According to ML-r2SCAN+rVV10, rhombohedral CdIn4P4Se (space group R3m) has a mh* of 0.61 m_0. According to ML-r2SCAN meta-GGA, orthorhombic Ca3Ni4P4 (space group Immm) has a plasma frequency of 3.41 eV.